1. NiYCr4Se8 (F-43m): ML-r2SCAN meta-GGA formation energy from the elements -0.95 eV/atom
2. cubic Cu$_3$S$_3$Sb (P2$_1$3, #198): ML-r²SCAN+rVV10 formation energy from the elements -0.23 eV/atom
3. rhombohedral MgHPO$_3$·6H$_2$O (R3, #146): ML-r²SCAN+rVV10 formation energy from the elements -1.37 eV/atom
4. triclinic H$_{24}$C$_5$N$_{10}$O$_3$ (P-1, #2): ML-HSE06 hybrid DFT formation energy from the elements -0.39 eV/atom
5. hexagonal Hf$_2$PdV$_3$ (P6$_3$/mmc, #194): ML-GGA-PBEsol formation energy from the elements -0.21 eV/atom
6. cubic Mo$_2$NSn$_8$Zr$_9$ (Pm-3m, #221): ML-r2SCAN meta-GGA formation energy from the elements -0.56 eV/atom
7. monoclinic Ga$_4$Nb$_3$Y$_2$ (P2$_1$/c, #14): ML-r2SCAN meta-GGA formation energy from the elements -0.53 eV/atom
8. tetragonal As$_8$CuNa$_2$Si$_8$ (P4$_1$22, #91): ML-r²SCAN+rVV10 formation energy from the elements -0.16 eV/atom